| crystal | symmetry | method | largest magnetic moment from the spin density integrated over an atomic sphere [Bohr magnetons] |
|---|---|---|---|
| technetium molybdenum oxide (TcMo2O9) | #36 | ML-r²SCAN+U+rVV10 | 0.40 |